# Machine-learning estimates for materials that may not exist (not first-principles results)

When Zn$_2$Se$_2$Nb$_2$O$_9$ (No. 13) is calculated with ML-r2SCAN+U, the effective mass of electrons is 2.23 m_e.
When CaRb$_6$O$_4$ (No. 186) is calculated with ML-DFT-r2SCAN, the effective mass of electrons is 0.47 m_e.
When HgSn$_3$Ag$_2$Te$_4$S$_4$ (No. 82) is calculated with ML-r2SCAN+rVV10, the effective mass of electrons is 0.128 m_e.
When HfCoO$_3$ (No. 62) is calculated with ML-r2SCAN+U, the effective mass of electrons is 7.9 m_e.
When Sr2CaO3 (C2/m) is calculated with ML-DFT-r2SCAN, the effective mass of electrons is 0.54 m_e.
We ran ML-DFT-r2SCAN on BeCa$_2$Sb$_2$ (No. 36) and found that its effective mass of electrons is 0.37 m_e.
We ran ML-DFT-r2SCAN on GeCrPaO$_6$ (No. 149) and found that its effective mass of electrons is 12.2 m_e.
We ran ML-DFT-r2SCAN on SmN (P63/mmc) and found that its effective mass of electrons is 0.35 m_e.
We ran ML-r2SCAN+rVV10 on IrGaScRb$_4$I$_2$Br$_{10}$ (No. 139) and found that its effective mass of electrons is 1.98 m_e.
We ran ML-r2SCAN+rVV10 on PdIn$_{14}$Br$_{16}$ (No. 2) and found that its effective mass of electrons is 1.66 m_e.
We ran ML-r2SCAN+rVV10 on C$_{13}$H$_{13}$BrN$_2$O$_5$ (No. 4) and found that its effective mass of electrons is 9.5 m_e.
We ran ML-r2SCAN+U on Na2Nd(SO4)2·2H2O (P-1) and found that its effective mass of electrons is 1.76 m_e.
When ArZnAg$_2$SnSe$_4$O$_2$ (No. 2) is calculated with ML-r2SCAN+rVV10, the effective mass of electrons is 0.35 m_e.
We ran ML-DFT-r2SCAN on Sc2WTeO8 (Pmn21) and found that its effective mass of electrons is 2.22 m_e.
We ran ML-r2SCAN+rVV10 on LiHgCl3 (Pnma) and found that its effective mass of electrons is 0.59 m_e.
When CsCoAsW$_2$Se$_7$ (No. 55) is calculated with ML-DFT-r2SCAN, the effective mass of electrons is 1.61 m_e.